Properties predicted by machine learning for real and hypothetical materials

ML-r2SCAN+rVV10 run on AlSnSe₃ [P3̄1m, no. 162], at 300 K finished: CV = 1.50 MJ/(m³ K)
ML-r2SCAN+U run on Ca₃FeO₄ [C2/c, no. 15], at 300 K finished: CV = 2.69 MJ/(m³ K)
ML-DFT (r2SCAN) run on Cl₂SeS [P4̄m2, no. 115], at 300 K finished: CV = 1.40 MJ/(m³ K)
ML-r2SCAN+U run on Ni3Ti5GeO15 [P21], at 300 K finished: CV = 2.95 MJ/(m³ K)
ML-DFT (r2SCAN) run on Y₅Bi₃O₁₂ [Im3̄m, no. 229], at 300 K finished: CV = 2.24 MJ/(m³ K)
ML-DFT (r2SCAN) run on Al₂(SeO₄)₃ (aluminium selenate) [R3̄, no. 148], at 300 K finished: CV = 2.17 MJ/(m³ K)
ML-r2SCAN+rVV10 run on LiAgIn₂Se₄ [I4̄, no. 82], at 300 K finished: CV = 1.46 MJ/(m³ K)
ML-DFT (r2SCAN) run on MnHfSe₃ [P2₁/m, no. 11], at 300 K finished: CV = 1.71 MJ/(m³ K)
ML-r2SCAN+U+rVV10 run on K₃Ca₂UO₆ [C2/m, no. 12], at 300 K finished: CV = 2.23 MJ/(m³ K)
ML-DFT (r2SCAN) run on CaSc₂F₈ [C2/m, no. 12], at 300 K finished: CV = 2.89 MJ/(m³ K)
ML-DFT (r2SCAN) run on Pr₂SiSe₄(CN₂) [P1̄, no. 2], at 300 K finished: CV = 1.50 MJ/(m³ K)
ML-r2SCAN+U run on Sr₃NiNb₂O₉ (strontium nickel niobate) [P3̄m1, no. 164], at 300 K finished: CV = 2.61 MJ/(m³ K)
ML-DFT (r2SCAN) run on ErCuO₂ [R3̄m, no. 166], at 300 K finished: CV = 2.26 MJ/(m³ K)
ML-DFT (r2SCAN) run on Rb2Si12H12 [Fm-3], at 300 K finished: CV = 1.23 MJ/(m³ K)
ML-r2SCAN+rVV10 run on MgInAlTeSe₃ [P1, no. 1], at 300 K finished: CV = 1.36 MJ/(m³ K)
ML-DFT (r2SCAN) run on BaSr₂MgSi₂O₈ [P3̄m1, no. 164], at 300 K finished: CV = 2.33 MJ/(m³ K)
ML-DFT (r2SCAN) run on Mg₂Nb₅AlAs₆Se₇O₂₄ [I4/m, no. 87], at 300 K finished: CV = 2.01 MJ/(m³ K)
ML-r2SCAN+rVV10 run on Fr₂CdSe₂ [Pbam, no. 55], at 300 K finished: CV = 1.04 MJ/(m³ K)
ML-DFT (r2SCAN) run on Ag2MgGeS4 [P-42m], at 300 K finished: CV = 1.68 MJ/(m³ K)
ML-DFT (r2SCAN) run on NbOF3 [P212121], at 300 K finished: CV = 2.44 MJ/(m³ K)
ML-r2SCAN+rVV10 run on Cs₂CdSe₂ [Pbam, no. 55], at 300 K finished: CV = 1.06 MJ/(m³ K)
ML-DFT (r2SCAN) run on GdAuO₃ [Pnma, no. 62], at 300 K finished: CV = 2.44 MJ/(m³ K)
ML-r2SCAN+U+rVV10 run on CsNiBr₃ (cesium nickel tribromide) [P6₃/mmc, no. 194], at 300 K finished: CV = 1.35 MJ/(m³ K)
ML-r2SCAN+rVV10 run on Ge₃As₃P [C2, no. 5], at 300 K finished: CV = 1.66 MJ/(m³ K)
ML-DFT (r2SCAN) run on SmRhS3 [Pnma], at 300 K finished: CV = 2.00 MJ/(m³ K)
ML-DFT (r2SCAN) run on RbGe₄O₂N₂H₃S [C2/m, no. 12], at 300 K finished: CV = 1.64 MJ/(m³ K)
ML-DFT (r2SCAN) run on Cd2ZnO3 [Imm2], at 300 K finished: CV = 2.38 MJ/(m³ K)
ML-DFT (r2SCAN) run on SrIn₂F₈ [C2/m, no. 12], at 300 K finished: CV = 2.79 MJ/(m³ K)
ML-DFT (r2SCAN) run on SrZn2O3 [Immm], at 300 K finished: CV = 2.86 MJ/(m³ K)
ML-DFT (r2SCAN) run on MnZrO3 [P21/m], at 300 K finished: CV = 2.55 MJ/(m³ K)
ML-DFT (r2SCAN) run on RbCuF [I4/mmm, no. 139], at 300 K finished: CV = 1.78 MJ/(m³ K)
ML-DFT (r2SCAN) run on SrAlCH [P3m1], at 300 K finished: CV = 1.86 MJ/(m³ K)